| crystal | space group | system | method | remark | result |
|---|---|---|---|---|---|
| interface of InxGa1−xAs (x = 0.5) with AlSb, strained to InAs (001) | - | - | ML-HSE06 + SOC | this method failed a lab check | valence band offset ΔEv (positive if lower in AlSb) -0.06 eV |
| TiSnWO7 | C2 | Ti and W on each other's sites, charge: 0 | ML-r2SCAN meta-GGA | - | energy required to interchange two atoms on nearby lattice sites 0.34 eV |
| TiNbAlCo | #225 | - | ML-r2SCAN+rVV10 | - | modulus of rigidity (G) 74 GPa |
| In | #139 | Ge as a dilute alloying solute | ML-r2SCAN meta-GGA | - | E_sol relative to the pure solute element 0.75 eV |